These calculated values have been blurred a little, so none is exact.

Going by approximate r2SCAN+rVV10 with HSE06 band edges, the hole barrier from the lower sheet into the upper for a MgI₂/Mo₀.₅W₀.₅Se₂ van der Waals heterostructure (remark: this method failed a lab check: barrier for holes) should be about 1.5 eV.
Approximate r2SCAN | Si-vacancy-assisted migration of Si-site P in C54 titanium disilicide | upper bound on the migration barrier (within the (0 0 1) plane) | 1.1 eV
Question: For O on F's site next to Y on Ca's site in CaF2 (Fm-3m), what is the lowest energy found relative to the nearest pair (charge 0, 4.51 Å apart) in approximate r2SCAN? Answer: 0.62 eV.
Modelling P interstitial migration in zinc-blende ZnTe (q = -1) (remark: The final single points moved r2SCAN's barrier by -0.15 eV, so it depends on the k-points, or on which electronic state a run finds) with approximate r2SCAN, one finds that the migration barrier (at least along [1 0 -1]) is 0.36 eV.
Modelling O-vacancy-assisted migration of O-site S in wurtzite beryllium oxide (q = +2) with approximate r2SCAN, one finds that the upper bound on the migration barrier (in all three dimensions) is 3.08 eV.
[approximate r2SCAN+rVV10 with HSE06 band edges] The hole barrier from the lower sheet into the upper for a PbI₂/PtSe₂ van der Waals heterostructure (remark: this method failed a lab check: barrier for holes) is 0.48 eV.
For O interstitial migration in zinc-blende gallium phosphide (q = 0), the migration barrier (in all three dimensions) expected from approximate r2SCAN is about 2.3 eV.
Modelling Sb for Si in the film (site 1, with 4 Ti and 3 Ge as neighbours) at a contact of amorphous Ti0.62(Si,Ge)0.38 on Si0.5Ge0.5, sample 3 with approximate r2SCAN (VASP, unrelaxed, cutoff ev: 450, datasets: semicore, spin orbit: False), one finds that the shift of the electron barrier is about -0.04 eV.
For the transition level above valence band (+1/-1) for a vacancy–In defect pair (V_Se–In_Zn) in cubic zinc selenide, the approximate r2SCAN value is about 2.03 eV.
Within the approximate HSE06 approximation, the metastable transition level above valence band (-2/-3) for a Sr–In defect pair (Sr_Hf–In_Hf) in monoclinic hafnium oxide (P2₁/c) takes the value about 1.48 eV.
The approximate r2SCAN prediction for the shift of the band offsets (In0.5Ga0.5P less GaAs) of substitutional Al on the Ga or In site at the In₀.₅Ga₀.₅P/GaAs(001) heterointerface (1.56×10¹⁴ cm⁻²) is 0.01 eV.
The approximate HSE06 energy relative to the main interface site (in place of Ga, in the first atomic layer of GaAs) for substitutional Al on the Ga or In site at the In₀.₂₅Ga₀.₇₅As/GaAs(001) heterointerface (1.56×10¹⁴ cm⁻²) is 0.03 eV.
The approximate HSE06 data give the migration barrier (along [0 1 0]) for Ag migration by the interstitial mechanism in InGaZnO4 (P2/m, ordered crystalline, charge +2, unpaired electrons: 1) (remark: In r2SCAN a form with the displaced host atom further from the guest, or the host further rearranged, lies up to 0.2 eV below the lowest compact form) as 0.79 eV.
Next is N on O's site next to interstitial H in wurtzite ZnO (P63mc), where approximate PBE0 puts the transition level above valence band (+1/0) at 0.2 eV.
Turning to CuScS₂(112̄0) on a CuRhO₂(011̄2) substrate, the approximate r2SCAN+rVV10 with HSE06 band edges conduction offset (film less substrate) amounts to -0.92 eV.
Result for a H–S defect pair (Hᵢ–S_As) in cubic gallium arsenide, approximate HSE06 level, binding energy (positive if they attract) (between neutral defects): about 2.01 eV.
Method: approximate r2SCAN; property: unrelaxed work of separation; structure: Hf₃Sb on an amorphous HfO₂ substrate (remark: a learned potential made the glass); value: 2.60 J/m².
The migration barrier (in all three dimensions) that approximate HSE06 assigns to S interstitial migration in bixbyite indium oxide (q = +2) is about 1.61 eV.
